Estimated by a model fitted to DFT

{"formula": "W(110) [Im-3m] on top of Pt(111) [Fm-3m]", "xc": "ML-estimated r2SCAN+rVV10", "work of separation (WoS) [J/m2]": 5.77}
{"formula": "MgB₂(10-11) [P6/mmm] on top of NiSi(001) [Pnma]", "xc": "ML-estimated r2SCAN+rVV10", "work of separation (WoS) [J/m2]": 2.65}
{"formula": "Hf(0001) [P6₃/mmc] on top of NbPd₃(112) [I4/mmm]", "xc": "ML-estimated r2SCAN+rVV10", "work of separation (WoS) [J/m2]": 4.44}
{"formula": "HoRh(110) [Pm-3m] on top of In₂Ge₂O₇(010) [C2/m]", "xc": "ML-estimated r2SCAN+rVV10", "remark": "this method failed a lab check: work of separation", "work of separation (WoS) [J/m2]": 3}
{"formula": "Ba₃P₄(010) [Fdd2] on top of K₃Sb(10-11) [P6₃/mmc]", "xc": "ML-estimated r2SCAN+rVV10", "work of separation (WoS) [J/m2]": 0.56}
{"formula": "KYS₂(0001) [R-3m] on top of Ge₄As₂Te₇(0001) [R-3m]", "xc": "ML-estimated r2SCAN+rVV10", "work of separation (WoS) [J/m2]": 0.25}
{"formula": "Nb₃Sn(100) [Pm-3n] on top of Pd₇Se₂(10-1) [P2₁/c]", "xc": "ML-estimated r2SCAN+rVV10", "work of separation (WoS) [J/m2]": 4.12}
{"formula": "Ti₂O(0001) [P-3m1] on top of NiSb(10-10) [P6₃/mmc]", "xc": "ML-estimated r2SCAN+rVV10", "work of separation (WoS) [J/m2]": 2.96}
{"formula": "RuO₂(100) [P4₂/mnm] on top of Cu₂SnTe₃(121) [Imm2]", "xc": "ML-estimated r2SCAN+rVV10", "work of separation (WoS) [J/m2]": 0.94}
{"formula": "HfRu(100) [Pm-3m] on top of BiI₃(0001) [R-3]", "xc": "ML-estimated r2SCAN+rVV10", "remark": "this method failed a lab check: work of separation", "work of separation (WoS) [J/m2]": 1.74}
{"formula": "Fm-3m Cu(100) on Pna21 MgSiN2(120)", "xc": "ML-estimated r2SCAN+rVV10", "remark": "this method failed a lab check: work of separation", "work of separation (WoS) [J/m2]": 2.13}
{"formula": "Rh(001) on CaTiO3(001) (orthorhombic perovskite structure)", "xc": "ML-estimated r2SCAN+rVV10", "remark": "this method failed a lab check: a work of adhesion's change between two substrates", "interfacial cleavage energy [J/m2]": 1.5}